ML estimates for materials that may not exist (not simulated directly).

* Hf7Al7SnPt8Rh (Cmcm): ML-r²SCAN reflectance at a wavelength of 633 nm 53 %
* Y2Pt4Zn5 (Fmmm): ML-r²SCAN reflectance at a wavelength of 633 nm 57 %
* Mg2Au3Zn (P63/mmc): ML-r²SCAN reflectance at a wavelength of 633 nm 74 %
* La5Zn3In2Sn6 (R3): ML-r²SCAN reflectance at a wavelength of 633 nm 56 %
* LiMo6N8 (P-1): ML-r²SCAN reflectance at a wavelength of 633 nm 44 %
* Al8Sn2Si (C2/m): ML-r²SCAN reflectance at a wavelength of 633 nm 85 %
* Ga3Mg2 (Fdd2): ML-r²SCAN reflectance at a wavelength of 633 nm 81 %
* Hf3PtC2 (P63/mmc): ML-r²SCAN reflectance at a wavelength of 633 nm 52 %
* Y2Al3Co2Cu6Si2Ir2 (P-3m1): ML-r²SCAN reflectance at a wavelength of 633 nm 57 %
* Ca4HfW5 (P4/mmm): ML-r²SCAN reflectance at a wavelength of 633 nm 51 %
* RbAg3F9 (P6/mmm): ML-r²SCAN reflectance at a wavelength of 633 nm 45 %
* CuGa (C2/m): ML-r²SCAN reflectance at a wavelength of 633 nm 67 %
* Ba6SrMg5 (Immm): ML-r²SCAN reflectance at a wavelength of 633 nm 50 %
* Mg3FeIr6Au3 (P4/mmm): ML-r²SCAN reflectance at a wavelength of 633 nm 64 %
* Sr2Pt4Sn3Sb (P-4m2): ML-r²SCAN reflectance at a wavelength of 633 nm 64 %
* Y8In2Ga6SbTe3Pt12 (Cm): ML-r²SCAN reflectance at a wavelength of 633 nm 49 %
* HoPt2Mg (P63/mmc): ML-r²SCAN reflectance at a wavelength of 633 nm 60 %
* Sr3VZn3Cu12 (P6mm): ML-r²SCAN reflectance at a wavelength of 633 nm 66 %
* Y3PdAl3Pt2 (P-62m): ML-r²SCAN reflectance at a wavelength of 633 nm 52 %
* Ca3LaNi2 (I4/mmm): ML-r²SCAN reflectance at a wavelength of 633 nm 57 %
* MoZrO (P4/nmm): ML-r²SCAN reflectance at a wavelength of 633 nm 48 %
* F2Ru2Rh (Immm): ML-r²SCAN reflectance at a wavelength of 633 nm 56 %
* Er2Pd3Si4 (Cmce): ML-r²SCAN reflectance at a wavelength of 633 nm 53 %
* Hf3Mg11Ti4BiN4 (P4mm): ML-r²SCAN reflectance at a wavelength of 633 nm 56 %